Estimates for ideal, clean interfaces

trigonal BaZnO₂(101̄0) on a trigonal SnSe₂(0001) substrate was studied in ML-estimated r2SCAN+rVV10, where its W_sep equals 0.37 J/m2. cubic Tl₂PtCl₆(111) on a trigonal La₂O₂S(0001) substrate was studied in ML-estimated r2SCAN+rVV10, where its W_sep equals 0.6 J/m2. Within ML-estimated r2SCAN+rVV10, BeO(112̄0) with a Ru(0001) overlayer (remark: this method failed a lab check: a work of adhesion's change between two substrates) is found to have a W_sep of 1.08 J/m2. tetragonal MoSi₂(001) on a TaN(101̄0) [P6̄m2] substrate was studied in ML-estimated r2SCAN+rVV10, where its W_sep equals 1.93 J/m2. Within ML-estimated r2SCAN+rVV10, rhombohedral B₁₃C₂(011̄5) on a CuAu-I-type MnPt(101) substrate is found to have a W_sep of 3.38 J/m2. Within ML-estimated r2SCAN+rVV10, Fm-3m PtIn2(110) on Fm-3m Ir(110) is found to have a W_sep of 3.66 J/m2. Within ML-estimated r2SCAN+rVV10, tetragonal CuAl₂(101) on a MAX-phase V₂GaC(0001) substrate is found to have a W_sep of 4.03 J/m2. Within ML-estimated r2SCAN+rVV10, tetragonal Ni₂B(110) on a tetragonal InBi(001) substrate is found to have a W_sep of 2.69 J/m2. Within ML-estimated r2SCAN+rVV10, cubic YIr₂(111) on an orthorhombic AuSn₄(010) substrate is found to have a W_sep of 3.13 J/m2. Within ML-estimated r2SCAN+rVV10, Cmcm TaB(010) on P63/mmc Ti3AlC2(0001) is found to have a W_sep of 5.38 J/m2. trigonal Ta₂C(0001) on a cubic ZrN(100) substrate was studied in ML-estimated r2SCAN+rVV10, where its W_sep equals 2.68 J/m2. P63/mmc Ta3AlC2(0001) on Pmmn TaNi3(010) was studied in ML-estimated r2SCAN+rVV10, where its W_sep equals 5.43 J/m2. Within ML-estimated r2SCAN+rVV10, pyrochlore Gd₂Ti₂O₇(110) on a monoclinic ScTaO₄(110) substrate is found to have a W_sep of 1.57 J/m2. Pm-3m LaZn(110) on Pbcn W2C(010) was studied in ML-estimated r2SCAN+rVV10, where its W_sep equals 3.64 J/m2. D8m W₅Si₃(110) on an orthorhombic K₂PtS₂(001) substrate was studied in ML-estimated r2SCAN+rVV10 (remark: this method failed a lab check: work of separation), where its W_sep equals 0.5 J/m2. Si₂N₂O(110) with a Ca(111) overlayer was studied in ML-estimated r2SCAN+rVV10 (remark: this method failed its lab check), where its W_sep equals 2.44 J/m2. Within ML-estimated r2SCAN+rVV10, monoclinic TiO(001) on a pyroxene-type BiGaO₃(001) substrate (remark: this method failed a lab check: work of separation) is found to have a W_sep of 2.03 J/m2. tetragonal Nb₃Si₂(111) on an orthorhombic BiNbO₄(010) substrate was studied in ML-estimated r2SCAN+rVV10 (remark: this method failed a lab check: work of separation), where its W_sep equals 1.91 J/m2. tetragonal WSi₂(101) on an orthorhombic SrZnO₂(001) substrate was studied in ML-estimated r2SCAN+rVV10 (remark: this method failed a lab check: work of separation), where its W_sep equals 1.65 J/m2. Within ML-estimated r2SCAN+rVV10, tetragonal Cu₂ZnGeSe₄(001) on a tetragonal BaO₂(001) substrate is found to have a W_sep of 0.59 J/m2. Within ML-estimated r2SCAN+rVV10, cubic ZrRh₃(100) on a marcasite-type NiSb₂(101) substrate is found to have a W_sep of 3.29 J/m2. Within ML-estimated r2SCAN+rVV10, tetragonal TiH₂(101) on a hexagonal TaSi₂(0001) substrate is found to have a W_sep of 2.87 J/m2. Pm-3m ErMg(110) on Pnma GeS(100) was studied in ML-estimated r2SCAN+rVV10 (remark: this method failed a lab check: work of separation), where its W_sep equals 1.97 J/m2. hexagonal Ta₅N₆(101̄0) on an orthorhombic NiGe(001) substrate was studied in ML-estimated r2SCAN+rVV10, where its W_sep equals 2.85 J/m2. cubic MgAg(110) on a cubic LaTe(100) substrate was studied in ML-estimated r2SCAN+rVV10, where its W_sep equals 1.1 J/m2. YB₂(101̄1) with a Re(0001) overlayer was studied in ML-estimated r2SCAN+rVV10 (remark: this method has passed no lab check, and failed one on pairs that react), where its W_sep equals 3.91 J/m2. Within ML-estimated r2SCAN+rVV10, cubic BaMoO₃(111) on a face-centered cubic Pt(100) substrate is found to have a W_sep of 4.42 J/m2. Within ML-estimated r2SCAN+rVV10, Au(001) on ZrSi2(001) (C49 structure) (remark: this method has passed no lab check, and failed one on pairs that react) is found to have a W_sep of 2.68 J/m2. Within ML-estimated r2SCAN+rVV10, orthorhombic ThSe₂(101) on an orthorhombic GeSe(100) substrate is found to have a W_sep of 0.29 J/m2. V(110) on N-ended Ti3AlN(111) (antiperovskite structure) was studied in ML-estimated r2SCAN+rVV10 (remark: this method has passed no lab check, and failed one on pairs that react), where its W_sep equals 5.06 J/m2. Within ML-estimated r2SCAN+rVV10, CsCl-type VTc(110) on a MgCu2-type YPt₂(110) substrate is found to have a W_sep of 4.29 J/m2. Within ML-estimated r2SCAN+rVV10, hexagonal VB₂(101̄2) on an orthorhombic ZnSb(001) substrate (remark: this method failed a lab check: work of separation) is found to have a W_sep of 2.14 J/m2.